ML-r2SCAN+rVV10 gives amorphous As29Se49Te22 (remark: a learned potential made the glass) a mass density of 4.77 g cm⁻³.
ML-r2SCAN+rVV10 gives Hf-Zr-Ta-O glass (cation ratio Hf:Zr:Ta = 79:16:5) (remark: a learned potential made the glass) a mass density of 8.83 g cm⁻³.
ML-r2SCAN+rVV10 predicts that amorphous Ta14S53Se33 (remark: a learned potential made the glass) has a mass density of 3.89 g cm⁻³.
ML-r2SCAN+rVV10 gives Se-As-Te glass (28 at.% As and 22 at.% Te, balance Se) (remark: a learned potential made the glass) a mass density of 4.77 g cm⁻³.
ML-r2SCAN+rVV10 predicts that amorphous Al73Ag20Hf7 oxide (remark: a learned potential made the glass) has a mass density of 4.55 g cm⁻³.
ML-r2SCAN+rVV10 gives amorphous Si57Fe43 oxide (remark: a learned potential made the glass) a mass density of 3.05 g cm⁻³.
ML-r2SCAN+rVV10 predicts that Te-P glass (17 at.% P, balance Te) (remark: a learned potential made the glass) has a mass density of 5.39 g cm⁻³.
ML-r2SCAN+rVV10 gives bismuth silicon oxide glass (Bi0.58Si0.42O1.71) (remark: a learned potential made the glass) a mass density of 6.43 g cm⁻³.
ML-r²SCAN gives Si-Ta-Al glass (18 at.% Ta and 15 at.% Al, balance Si) (remark: a learned potential made the glass) a mass density of 6.04 g cm⁻³.
ML-r2SCAN+rVV10 predicts that amorphous Si29Al31Se31Te9 (remark: a learned potential made the glass) has a mass density of 3.66 g cm⁻³.
ML-r2SCAN+rVV10 predicts that (Si0.8Sn0.2)O2 glass (remark: a learned potential made the glass) has a mass density of 2.95 g cm⁻³.
ML-r2SCAN+rVV10 predicts that Se-As-Sb glass (35 at.% As and 13 at.% Sb, balance Se) (remark: a learned potential made the glass) has a mass density of 4.71 g cm⁻³.
ML-r²SCAN predicts that non-crystalline Si-Fe-Co (33 at.% Fe and 32 at.% Co, balance Si) (remark: a learned potential made the glass) has a mass density of 6.90 g cm⁻³.
ML-r2SCAN+rVV10 predicts that amorphous In45Te41Zn14 oxide (remark: a learned potential made the glass) has a mass density of 6.08 g cm⁻³.
ML-r2SCAN+rVV10 predicts that amorphous Cr81Ge19 oxide (remark: a learned potential made the glass) has a mass density of 3.96 g cm⁻³.
ML-r2SCAN+rVV10 predicts that lanthanum bismuth silicon oxide glass (La0.5Bi0.38Si0.12O1.56) (remark: a learned potential made the glass) has a mass density of 6.76 g cm⁻³.
ML-r2SCAN+rVV10 gives Ti-W-O glass (cation ratio Ti:W = 76:24) (remark: a learned potential made the glass) a mass density of 4.68 g cm⁻³.
ML-r2SCAN+rVV10 gives tellurium zirconium aluminum germanium oxide glass (Te0.44Zr0.4Al0.09Ge0.07O1.955) (remark: a learned potential made the glass) a mass density of 5.10 g cm⁻³.
ML-r2SCAN+rVV10 predicts that gallium tin zinc oxide glass (Ga0.49Sn0.29Zn0.22O1.535) (remark: a learned potential made the glass) has a mass density of 5.82 g cm⁻³.
ML-r2SCAN+rVV10 predicts that Si-B-Al-O glass (cation ratio Si:B:Al = 76:18:6) (remark: a learned potential made the glass) has a mass density of 2.16 g cm⁻³.
ML-r²SCAN gives Zr-P-Si glass (25 at.% P and 16 at.% Si, balance Zr) (remark: a learned potential made the glass) a mass density of 5.73 g cm⁻³.
ML-r2SCAN+rVV10 predicts that Se-Ge-Te-S glass (30 at.% Ge, 20 at.% Te and 15 at.% S, balance Se) (remark: a learned potential made the glass) has a mass density of 4.26 g cm⁻³.
ML-r2SCAN+rVV10 predicts that amorphous Zr56La32Si12 oxide (remark: a learned potential made the glass) has a mass density of 5.44 g cm⁻³.
ML-r2SCAN+rVV10 predicts that amorphous Zr79B21 oxynitride with 50% N (remark: a learned potential made the glass) has a mass density of 5.14 g cm⁻³.